Machine-learning estimates, not calculations

4H-SiC, Br_Si-Sc_C pair | ML-HSE06 | Fermi-level-dependent binding energy at mid-gap: 2.29 eV
β-Ga2O3, Mo atom occupying a Ga site next to a Sc atom occupying a Ga site | ML-estimated HSE06 (remark: shallow levels aren't counted) | thermodynamic +1/0 level above the valence band: 3.13 eV